Machine-learning estimates, not calculations

Formula & Space group & System & Method & Result \\
\hline
germanium-I & - & nearest-neighbor O_i–Co_i pair & ML-predicted HSE & pair binding energy (Co_i (q = +1) + O_i (q = 0) ⇌ (Co_i–O_i) (q = +1), positive means attraction) 0.35 eV \\
zircon-type hafnium orthosilicate & - & nearest-neighbor Cl_i–La_Hf pair & estimated HSE & pair binding energy (La_Hf (q = -1) + Cl_i (q = 0) ⇌ (La_Hf–Cl_i) (q = -1), positive means attraction) 0.54 eV \\
2H-molybdenum disulphide & P63/mmc & nearest-neighbor Mg_Mo–Ga_S pair & ML-predicted HSE & pair binding energy (Fermi energy at the valence band edge, positive means attraction) 1.81 eV \\
ordered Hf0.5Zr0.5O2 & Pc & nearest-neighbor Na_Zr–Be_Hf pair, ordered alloy & surrogate HSE & pair binding energy (neutral pair from neutral constituents, positive means attraction) 1.93 eV \\